Estimates from a network trained on simulations for materials that may not exist (not first-principles results):

Calculations on LaPO4(010) covered by Ag(001) with ML-r2SCAN+rVV10 with HSE06 band edges yield a Schottky barrier Φn of 3.41 eV.
Calculations on LaScO3(010) covered by AgMg(110) with ML-r2SCAN+rVV10 with HSE06 band edges yield a Schottky barrier Φn of 2.33 eV.
Calculations on Li2SiO3(100) covered by Na(110) with ML-r2SCAN+rVV10 with HSE06 band edges yield a Schottky barrier Φn of 1.69 eV.
Calculations on α-silicon nitride-type Si3N4(0001) covered by Ga(010) with ML-r2SCAN+rVV10 with HSE06 band edges yield a Schottky barrier Φn of 3.80 eV.
Calculations on La2SiO5(−101) covered by V(110) with ML-r2SCAN+rVV10 with HSE06 band edges yield a Schottky barrier Φn of 1.86 eV.
Calculations on Ca-terminated CaTiO3(010) covered by CoAl(110) with ML-r2SCAN+rVV10 with HSE06 band edges yield a Schottky barrier Φn of 0.78 eV.
Calculations on Ca-terminated CaTiO3(010) covered by Ru(0001) with ML-r2SCAN+rVV10 with HSE06 band edges yield a Schottky barrier Φn of 1.05 eV.
With ML-r2SCAN+rVV10 with HSE06 band edges, we obtain for Ag(001) on LiF(110) (rock salt structure) a Schottky barrier Φn of 5.96 eV.
With ML-r2SCAN+rVV10 with HSE06 band edges, we obtain for CaWO4(001) covered by CuPd(110) a Schottky barrier Φn of 1.49 eV.
With ML-r2SCAN+rVV10 with HSE06 band edges, we obtain for MgTiO3(0001) covered by Os(0001) a Schottky barrier Φn of 2.14 eV.
With ML-r2SCAN+rVV10 with HSE06 band edges, we obtain for LaPO4(010) covered by Pd(111) a Schottky barrier Φn of 4.29 eV.
Calculations on Ca-terminated CaZrO3(010) covered by Ni(001) with ML-r2SCAN+rVV10 with HSE06 band edges yield a Schottky barrier Φn of 2.06 eV.
Calculations on Sn(100) on LaScO3(001) (orthorhombic perovskite structure) with ML-r2SCAN+rVV10 with HSE06 band edges yield a Schottky barrier Φn of 2.28 eV.
Calculations on BAs(110) covered by In(101) with ML-r2SCAN+rVV10 with HSE06 band edges yield a Schottky barrier Φn of 1.55 eV.
With ML-r2SCAN+rVV10 with HSE06 band edges, we obtain for ZrO2-terminated BaZrO3(001) covered by Ga(010) a Schottky barrier Φn of 1.49 eV.
With ML-r2SCAN+rVV10 with HSE06 band edges, we obtain for corundum-type In2O3(01−12) covered by CuZn(110) a Schottky barrier Φn of -0.12 eV.